Surrogate-model predictions

A complex of Ag on the Hf sublattice and an extra Li atom between lattice sites at nearest-neighbour separation in monoclinic HfO2 (space group P21/c) was studied in ML-estimated HSE06 (remark: shallow levels aren't counted), where its position of the +1/0 level above the VBM equals 0.54 eV.
An As_Si substitution paired with Re on the Si site in α-quartz SiO2 was studied in ML-estimated HSE06 (remark: shallow levels aren't counted), where its transition level for -1/-2 relative to the VBM equals 7.08 eV.